Predictions of a model fitted to DFT for materials that may not exist:

At the ML-r2SCAN+rVV10 with HSE06 band edges level, a LaMg(100) [Pm-3m]/AlGaAs₂(001) [P-4m2] [zincblende (100)] stack (remark: this method failed a lab check) shows an electron barrier of 0.8 eV.

At the ML model of a dielectric-dependent hybrid + SOC level, the SrSn₀.₅Hf₀.₅O₃/Ag₀.₅K₀.₅NbO₃ heterojunction, coherently strained to (001)-oriented BaHf₀.₇₅Sn₀.₂₅O₃ (remark: this method failed a lab check) shows an electron barrier from the first layer into the second of -3.0 eV.

According to ML-r2SCAN+rVV10, amorphous Sn80N14Zr6 oxide (remark: a learned potential made the glass) has a density of 6.2 g/cm³.

According to ML-r²SCAN, intermetallic La₃InSn₆ [Cmmm] has a bulk modulus of 55 GPa.

According to ML-r²SCAN, the (101) surface of SrMg8Hg15Cd8S32 [I-4] has a surface energy of 0.4 J/m².

At the ML-r²SCAN level, intermetallic La₉GaSn₂ [P4/mmm] shows a plasma frequency of 3.4 eV.

According to ML-r²SCAN, a (100)-oriented surface of Bi₂S₃O₁₂ [P2₁/c] (from the bulk band edges) has an ionization energy of 8.4 eV.

According to ML-r²SCAN, Y₂CoRhB₂C₂ [P-4m2] has an estimated band gap of 0.0 eV.

At the ML-r²SCAN level, Y3IrPdZn2Ga2 [P1] shows a plasma frequency of 3.3 eV.

At the ML-r²SCAN level, the dilute limit of Cr doping in Ta [Im-3m] shows a heat of solution from its element of 0.5 eV.

At the ML-r²SCAN level, Pd3Al on amorphous SiO2 (remark: a learned potential made the glass) shows a unrelaxed work of separation of 0.4 J/m².

At the ML-HSE06 level, LiTl₃Co₂Cl₈ (lithium thallium cobalt chloride) [P-3m1] shows an estimated band gap of 4.3 eV.

According to ML-r²SCAN, a (11-1)-oriented surface of Ti₂S₃ (titanium sulfide) [P-1] has a work function of 4.6 eV.

According to ML-r²SCAN, CaAcAsH2 [Cmcm] (at 300 K) has an isotopically pure lattice thermal conductivity of 4 W/(m K).

According to ML-r2SCAN+D3, glassy Ge₀.₁₅Si₀.₂Te₀.₂₇Se₀.₃₈ (remark: a learned potential made the glass) has an estimated gap without tail states of 1.5 eV.

According to ML-r²SCAN, Pd alloyed with O (T = 450 K) has a free energy of segregation to grain boundaries of -0.6 eV.